Machine-learning estimates, not calculations

Compound & Functional & Remark & Work of separation [J/m²] \\
\hline
WB$_{2}$ (0001) [P6$_{3}$/mmc]/TaN (10$\bar{1}$1) [P$\bar{6}$m2] interface & ML-r2SCAN+rVV10 & - & 4.88 \\
Ba$_{3}$V$_{2}$O$_{8}$ (0001) [R$\bar{3}$m]/AlAs (110) [F$\bar{4}$3m] interface & ML-r2SCAN+rVV10 & - & 0.39 \\
C (0001) [P6$_{3}$/mmc]/AgAlTe$_{2}$ (101) [I$\bar{4}$2d] interface & ML-r2SCAN+rVV10 & this method failed a lab check: work of separation & 0.25 \\
Pm-3m FeRh(111) on Fm-3m LiI(100) & ML-r2SCAN+rVV10 & this method failed a lab check: work of separation & 0.76 \\
YIr$_{2}$ (100) [Fd$\bar{3}$m]/LaSn$_{3}$ (100) [Pm$\bar{3}$m] interface & ML-r2SCAN+rVV10 & - & 2.81 \\
YSi (001) [Cmcm]/LiPd (0001) [P$\bar{6}$m2] interface & ML-r2SCAN+rVV10 & - & 2.85 \\
AgMg (110)–baddeleyite-structured ZrO$_{2}$ ($\bar{1}$11) interface & ML-r2SCAN+rVV10 & this method failed a lab check: a work of adhesion's change between two substrates & 0.82 \\
NbAs (001) [I4$_{1}$md]/Sn$_{2}$S$_{3}$ (101) [Pnma] interface & ML-r2SCAN+rVV10 & this method failed a lab check: work of separation & 2.36 \\